Estimated by a model fitted to DFT

hexagonal lanthanum(III) oxide (P$\bar{3}$m1), Ge$_\text{La}$-Sc$_\text{La}$
functional: ML-estimated hybrid DFT (HSE06)
binding energy (positive if they attract) (Ge_La(-3) + Sc_La(0) → Ge_La–Sc_La(-3)): 0.24 eV

hexagonal gallium(III) nitride, Ta$_\text{Ga}$-Cr$_\text{i}$
functional: ML-hybrid DFT (HSE06)
binding energy (positive if they attract) (between neutral defects): 1.12 eV

InGaZnO$_4$ (indium gallium zinc oxide) (P2/m), As$_\text{Zn}$-S$_\text{O}$, alloy in an ordered configuration
functional: ML-predicted hybrid DFT (HSE06)
remark: shallow levels aren't counted
transition level above valence band (+2/+1): 1.74 eV

TiC (titanium monocarbide) (Fm$\bar{3}$m), F$_\text{i}$ migration, rock-salt
functional: surrogate DFT (r2SCAN)
migration barrier: 2.89 eV

h-BN (P63/mmc), As on N's site next to Sc on B's site
functional: surrogate hybrid DFT (HSE06)
remark: shallow levels aren't counted
transition level above valence band (-1/-2): 5.32 eV

monoclinic ZrO2 (P21/c), Mg on Zr's site next to Nb on Zr's site
functional: ML-estimated hybrid DFT (HSE06)
binding energy (positive if they attract) (Mg_Zr(+1) + Nb_Zr(+1) → Mg_Zr–Nb_Zr(+2)): 0.03 eV

monoclinic HfO2 (P21/c), P on O's site next to interstitial Cu
functional: ML-hybrid DFT (HSE06)
binding energy (positive if they attract) (P_O(+5) + Cu_i(+2) → P_O–Cu_i(+7)): -1.6 eV

wurtzite aluminium nitride (P6$_3$mc), B$_\text{Al}$-Fe$_\text{Al}$
functional: ML-predicted hybrid DFT (HSE06)
binding energy (positive if they attract) (B_Al(0) + Fe_Al(0) → B_Al–Fe_Al(0)): 0.15 eV

WSe$_2$ (tungsten(IV) selenide) (P6$_3$/mmc), Ge$_\text{i}$ migration, bulk 2H, charge state 0
functional: surrogate DFT (r2SCAN)
migration barrier: 1.08 eV

ordered Hf$_{0.5}$Zr$_{0.5}$O$_2$ (Pc), Re$_\text{Hf}$-Va$_\text{O}$, alloy in an ordered configuration
functional: surrogate hybrid DFT (HSE06)
remark: shallow levels aren't counted
transition level above valence band (0/-1): 4.33 eV

Al2O3 (C2/m), Mn migration by the vacancy mechanism, θ-phase, on Al's site, paired with a vacancy of Al, charge -2
functional: ML-DFT (r2SCAN)
migration barrier: 2.79 eV

c-boron monoarsenide, Na$_\text{B}$-Va$_\text{B}$
functional: estimated hybrid DFT (HSE06)
remark: shallow levels aren't counted
transition level above valence band (-1/-2): 1.19 eV

diamond cubic elemental silicon (Fd$\bar{3}$m), Cu$_\text{i}$-H$_\text{i}$
functional: ML-predicted hybrid DFT (HSE06)
binding energy (positive if they attract) (Cu_i(+1) + H_i(-1) → Cu_i–H_i(0)): 1.29 eV

In$_2$O$_3$ (indium sesquioxide) (Ia$\bar{3}$), C$_\text{i}$ migration, bixbyite, charge state -2
functional: surrogate DFT (r2SCAN)
migration barrier: 1.94 eV

fluorite cerium(IV) oxide, Cl$_\text{O}$-Co$_\text{i}$
functional: ML-predicted hybrid DFT (HSE06)
binding energy (positive if they attract) (Cl_O(+1) + Co_i(0) → Cl_O–Co_i(+1)): 0.32 eV

GaP (gallium(III) phosphide) (F$\bar{4}$3m), F$_\text{i}$ migration, zinc-blende, charge state +1
functional: ML-estimated hybrid DFT (HSE06)
migration barrier: 1.96 eV